# Estimates from a network trained on simulations for known or invented materials (not calculations)

cubic BaS(100) with a cubic Cu(110) overlayer / ML-r²SCAN+rVV10 with HSE06 band edges (remark: this method failed a lab check) / n-type SBH 0.5 eV
orthorhombic LaScO3(111) with an orthorhombic Pd3Te2(010) overlayer / ML-r²SCAN+rVV10 with HSE06 band edges (remark: this method failed a lab check) / n-type SBH 3.3 eV
rhombohedral Cs2O(0001) with a cubic VN(100) overlayer / ML-r²SCAN+rVV10 with HSE06 band edges (remark: this method failed a lab check) / n-type SBH 1.7 eV
Fm-3m Al(111) on Fd-3m C(111) / ML-r²SCAN+rVV10 with HSE06 band edges (remark: this method failed a lab check) / n-type SBH 4.2 eV
cubic CaSe(100) with a cubic Pt(111) overlayer / ML-r²SCAN+rVV10 with HSE06 band edges (remark: this method failed a lab check) / n-type SBH 1.3 eV
cubic CoO(100) with a cubic Sc3InN(110) overlayer / ML-r²SCAN+rVV10 with HSE06 band edges (remark: this method failed a lab check) / n-type SBH 1.9 eV
cubic PbPo(100) with a cubic Cu(111) overlayer / ML-r²SCAN+rVV10 with HSE06 band edges (remark: this method failed a lab check) / n-type SBH -0.4 eV
rhombohedral NaInS2(10-14) with a cubic Pd(100) overlayer / ML-r²SCAN+rVV10 with HSE06 band edges (remark: this method failed a lab check) / n-type SBH 0.5 eV
triclinic CaGe2O5(10-1) with a cubic Pt(110) overlayer, fit 2 / ML-r²SCAN+rVV10 with HSE06 band edges (remark: this method failed a lab check) / n-type SBH 2.0 eV
P4/mmm PdHg(111) on Cm ScAl3N4(010) [wurtzite (11-20)] / ML-r²SCAN+rVV10 with HSE06 band edges (remark: this method failed a lab check) / n-type SBH 2.8 eV
monoclinic Ba2ZnO3(001) with a hexagonal Mg(0001) overlayer / ML-r²SCAN+rVV10 with HSE06 band edges (remark: this method failed a lab check) / n-type SBH 0.8 eV
cubic Li2Se(110) with a hexagonal Sr(10-10) overlayer / ML-r²SCAN+rVV10 with HSE06 band edges (remark: this method failed a lab check) / n-type SBH 0.6 eV